ML-r²SCAN+rVV10 predicts that the (011) surface of MgTi2N2 (Immm) has an E_vac − E_F of 3.55 eV. ML-r²SCAN+rVV10 gives the (1 1 4) surface of BaAu₂Ga₂ (I4/mmm, No. 139) an E_vac − E_F of 3.27 eV. ML-r²SCAN predicts that the (001) surface of Sc3RuN4 (Immm) has an E_vac − E_F of 3.09 eV. ML-r²SCAN gives the (213̄1) surface of Lu₆BiSe₁₂ (R3̄, No. 148) an E_vac − E_F of 5.81 eV. ML-r²SCAN predicts that the (1 3 1) surface of CsDyCuTe₃ (Cmcm, No. 63) has an E_vac − E_F of 4.53 eV. ML-r²SCAN gives the (112̄0) surface of Y₆In₁₈Ga₈Te₃S (P6₃mc, No. 186) an E_vac − E_F of 4.01 eV. ML-r²SCAN predicts that the (101) surface of HfCrSb (Pnma) has an E_vac − E_F of 3.97 eV. ML-r²SCAN predicts that the (101̄0) surface of TiMoC₂ (P6₃/mmc, No. 194) has an E_vac − E_F of 3.98 eV. ML-r²SCAN gives the (071) surface of ZrPdSb (Pnma) an E_vac − E_F of 4.02 eV. ML-r²SCAN+rVV10 gives the (1 0 1) surface of Hf₃P (P4₂/n, No. 86) an E_vac − E_F of 3.68 eV. ML-r²SCAN+rVV10 predicts that the (1 0 3) surface of Ba₆Ru₃Pd₂ (I4/mmm, No. 139) has an E_vac − E_F of 2.27 eV. ML-r²SCAN gives the (11-20) surface of Ti3ON (R-3) an E_vac − E_F of 3.36 eV. ML-r²SCAN predicts that the (0001) surface of Hf₂C (R3̄m, No. 166) has an E_vac − E_F of 4.65 eV. ML-r²SCAN gives the (-221) surface of Rb4Na2Sc6SeO (P1) an E_vac − E_F of 2.29 eV. ML-r²SCAN predicts that the (011̄3) surface of Rh₂Pd₂Ge (P3̄m1, No. 164) has an E_vac − E_F of 4.91 eV. ML-r²SCAN predicts that the (1 0 1) surface of EuPdSi₂ (P2₁/m, No. 11) has an E_vac − E_F of 3.04 eV. ML-r²SCAN predicts that the (4 1 1) surface of NiMg₈ (I4/mmm, No. 139) has an E_vac − E_F of 3.66 eV. ML-r²SCAN+rVV10 gives the (3 1 1) surface of LiCr₂S₄ (Fd3̄m, No. 227) an E_vac − E_F of 5.57 eV. ML-r²SCAN gives the (01-11) surface of Ni2V (P-3m1) an E_vac − E_F of 4.80 eV. ML-r²SCAN predicts that the (112̄0) surface of Mn₅Rh₆Sn (R3, No. 146) has an E_vac − E_F of 4.30 eV. ML-r²SCAN gives the (0 1 0) surface of Hf₂TlCoMo₂ (Cmmm, No. 65) an E_vac − E_F of 4.11 eV. ML-r²SCAN predicts that the (112) surface of SrLa2Au3 (P4/mmm) has an E_vac − E_F of 2.75 eV. ML-r²SCAN predicts that the (310) surface of AlSi2Ni10As12Ru2 (C2/m) has an E_vac − E_F of 4.92 eV. ML-r²SCAN gives the (001) surface of YTmAlZnSn4 (Immm) an E_vac − E_F of 4.10 eV. ML-r²SCAN predicts that the (100) surface of HfNbIn2FeNi9 (I-4m2) has an E_vac − E_F of 4.50 eV. ML-r²SCAN+rVV10 gives the (110) surface of Ba4ZnGa (P4/mmm) an E_vac − E_F of 2.51 eV. ML-r²SCAN gives the (2 1 0) surface of V₃Re₂O (P4₁32, No. 213) an E_vac − E_F of 4.18 eV. ML-r²SCAN gives the (0 0 1) surface of Ti₁₀WN₁₄ (Pbcn, No. 60) an E_vac − E_F of 4.27 eV. ML-r²SCAN predicts that the (011̄1) surface of MnHf₂S₄ (P3̄, No. 147) has an E_vac − E_F of 4.20 eV. ML-r²SCAN gives the (10-12) surface of Zr5Ir3 (P6122) an E_vac − E_F of 3.61 eV. ML-r²SCAN gives the (022̄1) surface of La₂TaGa₆FeNi₃ (P3̄m1, No. 164) an E_vac − E_F of 3.77 eV. ML-r²SCAN gives the (2 2 1̄) surface of Ta₈InGa₂Sn (C2/c, No. 15) an E_vac − E_F of 4.14 eV.